Machine-learning estimates:

We ran an ML model of the study of a defect (r2SCAN+rVV10, against HSE06's band edges) on Zn at an interstitial site in ordered In0.5Ga0.5Sb in P-4m2 (remark: further charges may be stable) and found that its defect's formation energy in mid-gap, under the growth that favours it is 1.41 eV.
When Li on the Sr site in SrZnAsF in P4/nmm (growth conditions giving the lowest defect formation energy) is calculated with ML-r2SCAN with HSE06 band edges (remark: further charges may be stable), the formation energy with Fermi level in mid gap is 0.39 eV.
We ran ML-r2SCAN+rVV10 with HSE06 band edges on S on B's site in CuBe2BS4 in I-42m (in the growth that favours it most) (remark: further charges may be stable) and found that its formation energy with Fermi level in mid gap is 3.96 eV.
We ran ML-r2SCAN with HSE06 band edges on antisite Ge on the S sublattice in olivine-type Ca2GeS4 (growth conditions giving the lowest defect formation energy) (remark: further charges may be stable) and found that its formation energy with Fermi level in mid gap is 3.10 eV.
We ran ML-r2SCAN with HSE06 band edges on Hf on Lu's site in KLuMo2O8 in Pbcn (in the growth that favours it most) (remark: further charges may be stable) and found that its formation energy with Fermi level in mid gap is -0.86 eV.
We ran ML-r2SCAN+rVV10 with HSE06 band edges on antisite Te on the Se sublattice in ordered BeSe0.25Te0.75 in Pmn2_1 (growth conditions giving the lowest defect formation energy) (remark: further charges may be stable) and found that its formation energy with Fermi level in mid gap is 0.01 eV.
When C on the O site in NaRaP3O9·3H2O in P-1 (growth conditions giving the lowest defect formation energy) is calculated with ML-r2SCAN with HSE06 band edges (remark: further charges may be stable), the formation energy with Fermi level in mid gap is 4.54 eV.
We ran an ML model of the study of a defect (r2SCAN, against HSE06's band edges) on Sb on the S site in Mg8Cr7Co7S29 in P2 (remark: further charges may be stable) and found that its defect's formation energy in mid-gap, under the growth that favours it is 2.21 eV.
We ran ML-r2SCAN with HSE06 band edges on Se on the Cl site in Sr2InO3Cl in P-42_1m (growth conditions giving the lowest defect formation energy) (remark: further charges may be stable) and found that its formation energy with Fermi level in mid gap is 0.38 eV.
When antisite Sb on the Ga sublattice in ordered In0.75Ga0.25Sb0.5As0.5 in P-1 (growth conditions giving the lowest defect formation energy) is calculated with ML-r2SCAN+rVV10 with HSE06 band edges (remark: further charges may be stable), the formation energy with Fermi level in mid gap is 1.02 eV.
We ran ML-r2SCAN with HSE06 band edges on antisite Cd on the Hg sublattice in Cd2HgS3 in Cc (growth conditions giving the lowest defect formation energy) (remark: further charges may be stable) and found that its formation energy with Fermi level in mid gap is -0.06 eV.
We ran ML-r2SCAN+rVV10 with HSE06 band edges on interstitial Te in MgCd7Te8 in F-43m (in the growth that favours it most) (remark: further charges may be stable) and found that its formation energy with Fermi level in mid gap is 1.71 eV.
We ran ML-r2SCAN with HSE06 band edges on Ge on the P site in RuP4 in P-1 (growth conditions giving the lowest defect formation energy) (remark: further charges may be stable) and found that its formation energy with Fermi level in mid gap is 0.64 eV.
When a vacant Sb site in BiSb7Te12 in C2/m (growth conditions giving the lowest defect formation energy) is calculated with ML-r2SCAN+rVV10 with HSE06 band edges (remark: further charges may be stable), the formation energy with Fermi level in mid gap is -0.15 eV.
We ran ML-r2SCAN with HSE06 band edges on a vacant O site in La3AgO5 in Pnma (growth conditions giving the lowest defect formation energy) (remark: further charges may be stable) and found that its formation energy with Fermi level in mid gap is 2.44 eV.
We ran ML-r2SCAN with HSE06 band edges on Mg on the Fe site in Sr2FeCrAsO3 in P4/nmm (growth conditions giving the lowest defect formation energy) (remark: further charges may be stable) and found that its formation energy with Fermi level in mid gap is 0.80 eV.
We ran ML-r2SCAN+rVV10 with HSE06 band edges on antisite Hg on the S sublattice in MgHg2S3 in Imm2 (growth conditions giving the lowest defect formation energy) (remark: further charges may be stable) and found that its formation energy with Fermi level in mid gap is 0.98 eV.
When a vacant Ge site in K2Cd3GeAs4 in Ibam (growth conditions giving the lowest defect formation energy) is calculated with ML-r2SCAN+rVV10 with HSE06 band edges (remark: further charges may be stable), the formation energy with Fermi level in mid gap is 1.29 eV.
We ran ML-r2SCAN with HSE06 band edges on P on the Si site in Zn2SiO4 phase II (growth conditions giving the lowest defect formation energy) (remark: further charges may be stable) and found that its formation energy with Fermi level in mid gap is -1.02 eV.
We ran ML-r2SCAN with HSE06 band edges on antisite Y on the Ag sublattice in YErAg2Se4 in Cmm2 (growth conditions giving the lowest defect formation energy) (remark: further charges may be stable) and found that its formation energy with Fermi level in mid gap is 2.19 eV.
When Mn on the Mg site in ordered Mg0.75Cd0.25O in I4/mmm is calculated with an ML model of the study of a defect (r2SCAN, against HSE06's band edges) (remark: further charges may be stable), the defect's formation energy in mid-gap, under the growth that favours it is -0.22 eV.
When a native Ra interstitial in RaTaNiP2W4O20 in Cc (growth conditions giving the lowest defect formation energy) is calculated with ML-r2SCAN with HSE06 band edges (remark: further charges may be stable), the formation energy with Fermi level in mid gap is 3.02 eV.
We ran ML-r2SCAN with HSE06 band edges on Gd on Sr's site in SrY2ThO6 in R3 (in the growth that favours it most) (remark: further charges may be stable) and found that its formation energy with Fermi level in mid gap is -1.70 eV.
When a native Gd interstitial in RbGdP4O12 in P2_1/c (growth conditions giving the lowest defect formation energy) is calculated with ML-r2SCAN with HSE06 band edges (remark: further charges may be stable), the formation energy with Fermi level in mid gap is 4.26 eV.
When Fe on Sb's site in Ba2AgSb in Fm-3m (in the growth that favours it most) is calculated with ML-r2SCAN+rVV10 with HSE06 band edges (remark: further charges may be stable), the formation energy with Fermi level in mid gap is 2.15 eV.
When Br on the S site in Er2HfS5 in C2/m (growth conditions giving the lowest defect formation energy) is calculated with ML-r2SCAN with HSE06 band edges (remark: further charges may be stable), the formation energy with Fermi level in mid gap is -0.36 eV.
When In on S's site in ZnNiP2S6 in P21 (in the growth that favours it most) is calculated with ML-r2SCAN+rVV10 with HSE06 band edges (remark: further charges may be stable), the formation energy with Fermi level in mid gap is 2.53 eV.
We ran ML-r2SCAN with HSE06 band edges on S on the O site in Al2O3 in C2/m (growth conditions giving the lowest defect formation energy) (remark: further charges may be stable) and found that its formation energy with Fermi level in mid gap is 1.75 eV.
When Co on the As site in β-LiAsSe2 (growth conditions giving the lowest defect formation energy) is calculated with ML-r2SCAN with HSE06 band edges (remark: further charges may be stable), the formation energy with Fermi level in mid gap is 1.18 eV.
We ran ML-r2SCAN with HSE06 band edges on Cl on S's site in YCuS2 in Pnma (in the growth that favours it most) (remark: further charges may be stable) and found that its formation energy with Fermi level in mid gap is 0.85 eV.
When Li on Be's site in BeSnP2 in I-42d is calculated with an ML model of the study of a defect (r2SCAN, against HSE06's band edges) (remark: further charges may be stable), the defect's formation energy in mid-gap, under the growth that favours it is 0.85 eV.
We ran ML-r2SCAN with HSE06 band edges on Se on the O site in C4H8Li2O8 in P-1 (growth conditions giving the lowest defect formation energy) (remark: further charges may be stable) and found that its formation energy with Fermi level in mid gap is 1.22 eV.